Estimates for ideal, clean interfaces

Formula & Theory & Remark & Work of separation [J/m²] \\
\hline
L12 Ni3Si(111) grown on cubic InP(100) & ML-estimated r²SCAN+rVV10 & this method failed a lab check: work of separation & 2.63 \\
hexagonal Zr(10-10) grown on hexagonal VP(10-10) & ML-estimated r²SCAN+rVV10 & - & 3.76 \\
tetragonal Si3Ge(110) [diamond structure (100)] grown on cubic IrP3(100) & ML-estimated r²SCAN+rVV10 & - & 2.24 \\
fcc Pt(100) grown on tetragonal Sm2O2Te(101) & ML-estimated r²SCAN+rVV10 & this method failed a lab check: work of separation & 1.84 \\
I4/mmm In(101) on Pbcn FeAl3Si2(001) & ML-estimated r²SCAN+rVV10 & - & 1.75 \\
V(110) on Ta-ended Ta2AlC(0001) (211 MAX structure) & ML-estimated r²SCAN+rVV10 & this method has passed no lab check, and failed one on pairs that react & 5.24 \\
rhombohedral CaCO3(10-14) grown on orthorhombic Ta3N5(001) & ML-estimated r²SCAN+rVV10 & - & 1.26 \\
cubic NiMnSb(110) grown on hexagonal AuSn(10-10) & ML-estimated r²SCAN+rVV10 & - & 1.85 \\
Al3Sc(111) coating on MgWO4(010) & ML-estimated r²SCAN+rVV10 & this method failed a lab check: a work of adhesion's change between two substrates & 0.73 \\
orthorhombic ZrSi(010) grown on cubic ScB12(111) & ML-estimated r²SCAN+rVV10 & - & 3.99 \\
B2 HoRh(100) grown on tetragonal CoPt(101) & ML-estimated r²SCAN+rVV10 & - & 3.93 \\
tetragonal Ta3B2(110) grown on SiO2(101) [I-42d] & ML-estimated r²SCAN+rVV10 & this method failed a lab check: work of separation & 2.89 \\
Pb(001) on LaGaO3(120) (orthorhombic perovskite structure) & ML-estimated r²SCAN+rVV10 & this method failed a lab check: a work of adhesion's change between two substrates & 0.53 \\
α2-Ti3Al(0001) grown on trigonal SnS2(0001) & ML-estimated r²SCAN+rVV10 & this method failed a lab check: work of separation & 3.21 \\
cubic TiN(100) grown on cubic CoSi(100) & ML-estimated r²SCAN+rVV10 & - & 2.76 \\
Li(110) on N-ended Ta2N(11−21) (ε-Fe2N structure) & ML-estimated r²SCAN+rVV10 & this method has passed no lab check, and failed one on pairs that react & 2.07 \\
orthorhombic Cu2SnTe3(101) grown on hexagonal Pt2Si3(0001) & ML-estimated r²SCAN+rVV10 & - & 1.5 \\
Fd-3m LaPt2(110) on C2/c Pd5B2(100) & ML-estimated r²SCAN+rVV10 & - & 2.67 \\
fcc Rh(100) grown on tetragonal Hf3Te2(001) & ML-estimated r²SCAN+rVV10 & - & 1.83 \\
tetragonal Hf2Si(101) grown on tetragonal BaAl2Te4(100) & ML-estimated r²SCAN+rVV10 & this method failed a lab check: work of separation & 1.51 \\
cubic YN(100) grown on tetragonal NiF2(100) & ML-estimated r²SCAN+rVV10 & - & 0.78 \\
marcasite-type NiSb2(010) grown on rock-salt InTe(111) & ML-estimated r²SCAN+rVV10 & - & 0.94 \\
C2/m Pt3Si(10-1) on Cmcm TaB(010) & ML-estimated r²SCAN+rVV10 & - & 5.14 \\
tetragonal Nb5Se4(110) grown on cubic FeNi3(110) & ML-estimated r²SCAN+rVV10 & - & 2.58 \\